Estimates from a network trained on simulations for known or invented materials (not calculations):

| compound | space group | theory | result |
|---|---|---|---|
| SrHfPt2Al | I-4m2, no. 119 | ML-r2SCAN | Poisson ratio 0.368 |
| Cs3P | P63/mmc, no. 194 | ML-r2SCAN | band center of the strongest IR absorption 118 1/cm |
| Na6MnCl8 | P42nm | ML-r2SCAN+U+rVV10 | single-crystal elastic constant C33 46 GPa |
| Ba3CaCl4F4 | P4mm, no. 99 | ML-r2SCAN | volumetric mass density 4.18 g/cm^3 |